Compound & Space group & Theory & Shear modulus G [GPa] \\
\hline
Hf$_{2}$Mg$_{3}$Mn$_{4}$Cu$_{8}$Sn & R3m & ML-DFT (r2SCAN) & 51 \\
ScWB4 & Pbam & ML-DFT (r2SCAN) & 206 \\
AlZrTaO$_{6}$ & P321 & ML-DFT (r2SCAN) & 109 \\
Lu$_{3}$Sc$_{4}$Mn$_{3}$Si$_{2}$ & C2/m & ML-DFT (r2SCAN) & 45.6 \\
V2Ga3FePt2 & Fm-3m & ML-DFT-LDA & 56 \\
Ti$_{17}$O$_{24}$N$_{6}$ & C2 & ML-r2SCAN+U & 81 \\
TlFeBi$_{2}$O$_{6}$ & Cmcm & ML-r2SCAN+U & 40.0 \\
BaSrTaGaO$_{6}$ & I4/m & ML-r2SCAN+U & 94 \\
Ca$_{3}$Mg$_{4}$Rh$_{4}$ & Immm & ML-DFT (r2SCAN) & 28.8 \\
MoRu6Ga5 & Immm & ML-DFT (r2SCAN) & 106 \\
PrTh$_{2}$ZnW$_{3}$N$_{8}$ & P3m1 & ML-DFT (PBEsol) & 90 \\
InGeSe & Imm2 & ML-r2SCAN+rVV10 & 19.9 \\